Machine-learning estimates, not calculations

With surrogate r2SCAN+rVV10, we obtain for InF3(01-12) deposited on ScAlN2(100) [wurtzite (11-20)] a work per unit area to separate the interface into two free surfaces of 2.89 J m⁻².
With surrogate r2SCAN+rVV10, we obtain for hexagonal C(0001) deposited on ZnO(10-10) (remark: this method failed a lab check: work of separation) a work per unit area to separate the interface into two free surfaces of 0.38 J m⁻².
With surrogate r2SCAN+rVV10, we obtain for InP(110) deposited on Ag3PO4(110) a work per unit area to separate the interface into two free surfaces of 1.17 J m⁻².
With surrogate r2SCAN+rVV10, we obtain for I4/mmm In(101) on Pm-3m ThRh3(110) a work per unit area to separate the interface into two free surfaces of 3.56 J m⁻².
Calculations on TaS2(0001) deposited on Ir(111) with surrogate r2SCAN+rVV10 yield a work per unit area to separate the interface into two free surfaces of 1.75 J m⁻².
With surrogate r2SCAN+rVV10, we obtain for FeNi(001) deposited on SrSi6N8(010) (remark: this method failed a lab check: work of separation) a work per unit area to separate the interface into two free surfaces of 3.05 J m⁻².
Calculations on LaS(100) deposited on MgBe2N2(10-11) with surrogate r2SCAN+rVV10 (remark: this method failed a lab check: work of separation) yield a work per unit area to separate the interface into two free surfaces of 0.52 J m⁻².
Calculations on P-3m1 Ho2O2Se(01-11) on F-43m GaP(110) with surrogate r2SCAN+rVV10 yield a work per unit area to separate the interface into two free surfaces of 0.7 J m⁻².
Calculations on CrB(010) deposited on LaCuOSe(102) with surrogate r2SCAN+rVV10 (remark: this method failed a lab check: work of separation) yield a work per unit area to separate the interface into two free surfaces of 1.96 J m⁻².
Calculations on Pnma YF3(010) on Pbcn Rh2S3(010) with surrogate r2SCAN+rVV10 yield a work per unit area to separate the interface into two free surfaces of 0.37 J m⁻².
Calculations on Pnma SrHfO3(010) on F-43m LiZnP(110) with surrogate r2SCAN+rVV10 yield a work per unit area to separate the interface into two free surfaces of 1.09 J m⁻².
With surrogate r2SCAN+rVV10, we obtain for Zr5Si3(0001) deposited on HoHg(111) a work per unit area to separate the interface into two free surfaces of 2.76 J m⁻².